Estimated by a model fitted to DFT

h-BN (P63/mmc), single Sr atom replacing B adjacent to substitutional La on the B site
functional: ML-estimated HSE06
remark: shallow levels aren't counted
thermodynamic charge transition level (+2/+1) from the valence band: 0.63 eV